Machine-learning estimates, not calculations

{"formula": "rhombohedral Ni3C(11-23)/hexagonal Mg(0001) interface", "xc": "surrogate r²SCAN+rVV10", "interfacial work of separation [J m-2]": 2.88}
{"formula": "trigonal Co2AlSi2(01-11)/orthorhombic ZrSi(001) interface", "xc": "surrogate r²SCAN+rVV10", "interfacial work of separation [J m-2]": 2.72}
{"formula": "Fm-3m NiSi2(110) on F-43m ErAuSn(110)", "xc": "surrogate r²SCAN+rVV10", "remark": "this method failed a lab check: work of separation", "interfacial work of separation [J m-2]": 2.24}
{"formula": "hexagonal NdGa2(10-11)/orthorhombic AlO2H(100) interface", "xc": "surrogate r²SCAN+rVV10", "remark": "this method failed a lab check: work of separation", "interfacial work of separation [J m-2]": 0.68}
{"formula": "α-ZnAl2S4(111)/cubic PbS(111) interface", "xc": "surrogate r²SCAN+rVV10", "interfacial work of separation [J m-2]": 0.88}
{"formula": "Li(110) bonded to TiO2(100) (rutile type)", "xc": "surrogate r²SCAN+rVV10", "remark": "this method failed a lab check: a work of adhesion's change between two substrates", "interfacial work of separation [J m-2]": 1.81}
{"formula": "α-V3S(100)/tetragonal SrHCl(001) interface", "xc": "surrogate r²SCAN+rVV10", "remark": "this method failed a lab check: work of separation", "interfacial work of separation [J m-2]": 0.77}
{"formula": "Pmmn RuB2(110) on P21/c Ba3As14(010)", "xc": "surrogate r²SCAN+rVV10", "remark": "this method failed a lab check: work of separation", "interfacial work of separation [J m-2]": 1.21}
{"formula": "tetragonal Ti5Si4(001)/orthorhombic Ag3PS4(100) interface", "xc": "surrogate r²SCAN+rVV10", "remark": "this method failed a lab check: work of separation", "interfacial work of separation [J m-2]": 2.64}
{"formula": "hexagonal BaAg5(0001)/rhombohedral InF3(0001) interface", "xc": "surrogate r²SCAN+rVV10", "remark": "this method failed a lab check: work of separation", "interfacial work of separation [J m-2]": 1.71}
{"formula": "P4/mmm NbIr(110) on P6/mmm VB2(10-11)", "xc": "surrogate r²SCAN+rVV10", "interfacial work of separation [J m-2]": 4.61}
{"formula": "hexagonal Ho(0001)/tetragonal MgF2(110) interface", "xc": "surrogate r²SCAN+rVV10", "remark": "this method failed a lab check: work of separation", "interfacial work of separation [J m-2]": 1.04}
{"formula": "trigonal Ni2In3(10-10)/HfO2(010) [Pbca] interface", "xc": "surrogate r²SCAN+rVV10", "remark": "this method failed a lab check: work of separation", "interfacial work of separation [J m-2]": 1.14}
{"formula": "orthorhombic SrSn(010)/hexagonal AlN(11-20) interface", "xc": "surrogate r²SCAN+rVV10", "remark": "this method failed a lab check: work of separation", "interfacial work of separation [J m-2]": 0.79}
{"formula": "Pnma SrRuO3(010) on Fd-3m Co3O4(100)", "xc": "surrogate r²SCAN+rVV10", "remark": "this method failed a lab check: work of separation", "interfacial work of separation [J m-2]": 2.92}
{"formula": "Ce(001) bonded to β-NaFeO2-type MgSiN2(100)", "xc": "surrogate r²SCAN+rVV10", "remark": "this method failed its lab check", "interfacial work of separation [J m-2]": 2.13}
{"formula": "wurtzite-stannite Cu2MgSiSe4(010)/monoclinic GdNbO4(22-1) interface", "xc": "surrogate r²SCAN+rVV10", "interfacial work of separation [J m-2]": 0.73}
{"formula": "fcc Au(110)/cubic RuAl(110) interface", "xc": "surrogate r²SCAN+rVV10", "interfacial work of separation [J m-2]": 3.29}
{"formula": "cubic MgTe2(100)/rhombohedral NaRhO2(10-14) interface", "xc": "surrogate r²SCAN+rVV10", "interfacial work of separation [J m-2]": 0.77}
{"formula": "rock-salt TbAs(100)/hexagonal WS2(0001) interface", "xc": "surrogate r²SCAN+rVV10", "remark": "this method failed a lab check: work of separation", "interfacial work of separation [J m-2]": 0.42}
{"formula": "monoclinic Ir4Si5(001)/hexagonal Ti3Se4(11-20) interface", "xc": "surrogate r²SCAN+rVV10", "interfacial work of separation [J m-2]": 1.22}
{"formula": "Re(0001) bonded to molybdenum disilicide-type WSi2(101)", "xc": "surrogate r²SCAN+rVV10", "remark": "this method has passed no lab check, and failed one on pairs that react", "interfacial work of separation [J m-2]": 4.52}
{"formula": "tetragonal Ti4O5(001)/cubic PbS(100) interface", "xc": "surrogate r²SCAN+rVV10", "remark": "this method failed a lab check: work of separation", "interfacial work of separation [J m-2]": 1.17}
{"formula": "tetragonal CuMnAs(100)/zircon-type YVO4(100) interface", "xc": "surrogate r²SCAN+rVV10", "remark": "this method failed a lab check: work of separation", "interfacial work of separation [J m-2]": 0.87}
{"formula": "P6/mmm YSi2(10-10) on I-42d AgInSe2(101)", "xc": "surrogate r²SCAN+rVV10", "remark": "this method failed a lab check: work of separation", "interfacial work of separation [J m-2]": 0.87}
{"formula": "P63/mmc Hf(0001) on I4/mmm Ca4As2O(001)", "xc": "surrogate r²SCAN+rVV10", "remark": "this method failed a lab check: work of separation", "interfacial work of separation [J m-2]": 1.39}
{"formula": "tetragonal Cr5B3(001)/hexagonal ZrB2(11-20) interface", "xc": "surrogate r²SCAN+rVV10", "interfacial work of separation [J m-2]": 5.07}
{"formula": "γ′-Cu3Al(100)/marcasite-type OsSb2(010) interface", "xc": "surrogate r²SCAN+rVV10", "remark": "this method failed a lab check: work of separation", "interfacial work of separation [J m-2]": 1.8}
{"formula": "cubic LaRh2(111)/monoclinic ZrSe3(001) interface", "xc": "surrogate r²SCAN+rVV10", "remark": "this method failed a lab check: work of separation", "interfacial work of separation [J m-2]": 1.87}
{"formula": "cubic LaNi2(100)/hexagonal PdTe(0001) interface", "xc": "surrogate r²SCAN+rVV10", "interfacial work of separation [J m-2]": 3.24}
{"formula": "fluorite-type NiSi2(110)/tetragonal Pd4S(001) interface", "xc": "surrogate r²SCAN+rVV10", "interfacial work of separation [J m-2]": 3.62}
{"formula": "monoclinic Ni3Sn4(20-1)/hexagonal WC(10-11) interface", "xc": "surrogate r²SCAN+rVV10", "interfacial work of separation [J m-2]": 3.37}